PrZr2ZnCd3Au2 (space group Pnma) by ML-DFT-r2SCAN => free-carrier plasma frequency 2.6 eV
MgHfRhPt (space group F-43m, no. 216) by ML-DFT-r2SCAN => free-carrier plasma frequency 6.2 eV
CeCuSb (space group P63/mmc) by ML-DFT-r2SCAN => free-carrier plasma frequency 0.8 eV
SrAgIn5 (space group P4/mmm) by ML-DFT-r2SCAN => free-carrier plasma frequency 6.1 eV
Y3Ga5 (space group Pnma) by ML-DFT-r2SCAN => free-carrier plasma frequency 2.3 eV
Mg3Bi8Te4Pt6Rh2 (space group Pnma, no. 62) by ML-DFT-r2SCAN => free-carrier plasma frequency 2.4 eV
U2Cu2In (space group P4/mbm, no. 127) by ML-r2SCAN, from the Fermi surface => average Drude plasma frequency 2.0 eV
VFePt (space group Pbcm, no. 57) by ML-r2SCAN, from the Fermi surface => average Drude plasma frequency 3.4 eV
ZrFe6Mg6 (space group Immm, no. 71) by ML-DFT-r2SCAN => free-carrier plasma frequency 3.0 eV
Zn2PdIn7 (space group P-4m2, no. 115) by ML-DFT-r2SCAN => free-carrier plasma frequency 6.6 eV
MnPt3Al2 (space group P222_1, no. 17) by ML-DFT-r2SCAN => free-carrier plasma frequency 3.2 eV
Fe6B3Te3Rh19 (space group Fm-3m, no. 225) by ML-DFT-r2SCAN => free-carrier plasma frequency 2.6 eV
BaBe2InSi (space group I4mm) by ML-DFT-r2SCAN => free-carrier plasma frequency 3.9 eV
Cu3Sb2 (space group R-3m) by ML-DFT-r2SCAN => free-carrier plasma frequency 7.1 eV
MgAl7Co7Ni (space group Cm, no. 8) by ML-DFT-r2SCAN => free-carrier plasma frequency 3.3 eV
TiIr2Zn (space group P4/mmm, no. 123) by ML-DFT-r2SCAN => free-carrier plasma frequency 3.1 eV
CoNi3Si2 (space group P6_3/mcm, no. 193) by ML-DFT-r2SCAN => free-carrier plasma frequency 3.3 eV
Pd8Pt (space group I4/mmm, no. 139) by ML-DFT-r2SCAN => free-carrier plasma frequency 6.5 eV
Ni3Rh2Cu (space group Fddd, no. 70) by ML-DFT-r2SCAN => free-carrier plasma frequency 4.5 eV
Fe5NiRu6 (space group Immm, no. 71) by ML-DFT-r2SCAN => free-carrier plasma frequency 3.3 eV
Sr2CoGe3 (space group F222, no. 22) by ML-DFT-r2SCAN => free-carrier plasma frequency 1.6 eV
CaRuZn (space group Imma, no. 74) by ML-DFT-r2SCAN => free-carrier plasma frequency 4.4 eV
MgIrGe2 (space group Cmcm) by ML-DFT-r2SCAN => free-carrier plasma frequency 4.3 eV
Co11Ni15PdO52 (space group R-3m) by ML-DFT-r2SCAN => free-carrier plasma frequency 0.9 eV
ScNi2GaC (space group Cmcm, no. 63) by ML-DFT-r2SCAN => free-carrier plasma frequency 4.0 eV
Th5Pt4Cd (space group Pmmm, no. 47) by ML-DFT-r2SCAN => free-carrier plasma frequency 4.2 eV
Y3Ir2PtTi3 (space group P-62m, no. 189) by ML-DFT-r2SCAN => free-carrier plasma frequency 2.4 eV
Sr4InBi (space group Cmcm, no. 63) by ML-r2SCAN+rVV10 => free-carrier plasma frequency 1.2 eV
ScVSb (space group Pcca, no. 54) by ML-DFT-r2SCAN => free-carrier plasma frequency 2.0 eV
HfMg7Sb2 (space group I4/mmm, no. 139) by ML-DFT-r2SCAN => free-carrier plasma frequency 3.6 eV
Rb2AcZr3Sn10Au2 (space group Amm2, no. 38) by ML-DFT-r2SCAN => free-carrier plasma frequency 3.0 eV
SrMg3Au2 (space group P6/mmm, no. 191) by ML-DFT-r2SCAN => free-carrier plasma frequency 5.2 eV